{"compound": "Ca5O8", "space_group": "C2/m", "system": "at 300 K", "method": "ML-DFT-r2SCAN", "lattice thermal conductivity κ_pure of isotopically pure material [W m⁻¹ K⁻¹]": 6.5}
{"compound": "35.7Al₂O₃·51.4HfO₂·7.1Nb₂O₅·5.7SiO₂ glass", "method": "ML-r²SCAN with HSE06's shift", "remark": "a learned potential made the glass; this method failed a lab check", "predicted optical band gap (Tauc) [eV]": 4.51}
{"compound": "44.6ZnO·36.6SnO₂·14.3In₂O₃·4.6GeO₂ glass", "method": "ML-DFT-r2SCAN", "remark": "a learned potential made the glass", "dielectric constant κ (static)": 14.8}
{"compound": "Ru₁₅CuB₂₄", "space_group": "Pmm2", "method": "ML-r²SCAN, quasi-harmonic to first order", "r²SCAN orientation-averaged coefficient of linear thermal expansion at 300 K [×10⁻⁶ K⁻¹]": 5.7}
{"compound": "β-Al₀.₂₅In₀.₂₅Ga₁.₅O₃/β-AlGaO₃ heterojunction grown on β-In₂O₃(2̄01)", "method": "an ML model of a dielectric-dependent hybrid + spin-orbit coupling", "remark": "this method failed a lab check", "valence band offset Ev(β-Al₀.₂₅In₀.₂₅Ga₁.₅O₃) − Ev(β-AlGaO₃) [eV]": 0.18}
{"compound": "amorphous N93Si7 at 2.896 g/cm³", "method": "ML-r²SCAN+rVV10", "remark": "a learned potential made the glass", "E [GPa]": 305}
{"compound": "amorphous Al50Si28Y22 oxynitride with 25% N", "method": "ML-r²SCAN+rVV10", "remark": "a learned potential made the glass", "mass density [g/cm³]": 3.55}
{"compound": "Ag(001) on top of SiO₂(0001) (quartz structure)", "method": "ML-r²SCAN+rVV10 with HSE06 band edges", "electron Schottky barrier [eV]": 1.93}